Surrogate-model predictions

With estimated HSE06, we obtain for Ag on Al's site next to Lu on Al's site in α-Al2O3 (remark: shallow levels aren't counted) a transition level above valence band (0/-1) of 1.39 eV.
Calculations on Zn on the Zr sublattice directly beside the Ca_Hf substitutional defect in Hf0.5Zr0.5O2 in hafnia's polar orthorhombic form, with Hf and Zr in alternate (001) planes with ML-predicted HSE06 (remark: shallow levels aren't counted) yield a position of the -1/-2 level above the VBM of 1.42 eV.
With ML-predicted HSE06, we obtain for the Nb_Al-W_Al complex in wurtzite AlN (remark: shallow levels aren't counted) a transition level above valence band (+5/+4) of 0.83 eV.
Calculations on a nearest-neighbor pair of interstitial Ni and a missing Si atom in diamond cubic Si (Fd-3m) with ML-estimated HSE06 (remark: shallow levels aren't counted) yield a thermodynamic charge transition level (-1/-2) from the valence band of 0.97 eV.
With ML-HSE06, we obtain for C on Zr's site next to interstitial Cr in monoclinic ZrO2 (P21/c) (remark: shallow levels aren't counted) a location of ε(+2/+1) above the valence band edge of 2.81 eV.
With ML-estimated hybrid DFT (HSE06), we obtain for a pair made of vanadium incorporated on the Si sublattice and Cu at an interstitial site in 4H-silicon carbide (remark: shallow levels aren't counted) a transition level above valence band (0/-1) of 3.01 eV.
With ML-estimated HSE06, we obtain for a defect pair of a vanadium interstitial and a P atom occupying a N lattice site in h-boron nitride (P6_3/mmc, #194) (remark: shallow levels aren't counted) a trap level Et − Ev (1+/0) of 3.47 eV.
With ML-HSE06, we obtain for substitutional Mo on the Hf site paired with the V_O defect at nearest-neighbour distance in monoclinic HfO2 (remark: shallow levels aren't counted) a +1/0 charge-state transition energy above the VBM of 3.67 eV.